Si(100)/ZrAs interface
functional: ML-DFT-r2SCAN
interfacial energy γ: 1.1 J/m^2

GeLi4Sc4Si3 (Cm)
functional: ML-DFT-r2SCAN
bulk modulus K: 66 GPa

Zr6IrIn2 (P-62m)
functional: ML-DFT-r2SCAN
bulk modulus K: 109 GPa

melt-quenched amorphous Ga0.41Nb0.36Ti0.23Ox
functional: ML-r2SCAN+rVV10
remark: a learned potential made the glass
formation energy relative to the pure elements: -2.6 eV atom⁻¹

As7Ca8Cu3NaO32S (P1)
functional: ML-HSE06, on the structure from r2SCAN+U
optical permittivity ε_opt: 2.9

K4N8Pa3Pu (R-3m)
functional: ML-DFT-r2SCAN
enthalpy of formation: -1.3 eV atom⁻¹

In2Hg9Bi13Sb6 (Pbcm)
functional: ML-r2SCAN+rVV10
bulk modulus K: 39 GPa

CoCu2F8Li (P1)
functional: ML-r2SCAN+U+rVV10
average electron effective mass: 22 m0

Zr2V(PO4)3 (R-3c)
functional: ML-r2SCAN+U
average electron effective mass: 7 m0

La11Mg2CoCuPd3 (P1)
functional: ML-DFT-r2SCAN
plasma frequency ω_p: 1.6 eV

Ba2Cd4Pd5 (Fmmm)
functional: ML-DFT-r2SCAN
predicted bandgap: 0.0 eV

Ag2Ga2S3Te (C2), beryllium-on-gallium substitution
functional: an ML model of the study of a defect (r2SCAN, against HSE06's band edges)
remark: further charges may be stable
ΔE_f of the defect at midgap under optimal growth conditions for its formation: 0.5 eV

CuHf2O5 (P-6m2)
functional: ML-r2SCAN+rVV10
bulk modulus K: 183 GPa

GeIn2 (P-3m1), (0001) surface plane
functional: ML-DFT-r2SCAN
γ_surf: 0.4 J/m^2

P2PtW (P63/mmc), (10-10) surface plane
functional: ML-DFT-r2SCAN
γ_surf: 1.5 J/m^2

AuBa2Ge2 (C2/m), (20-1) surface plane
functional: ML-DFT-r2SCAN
WF: 2.1 eV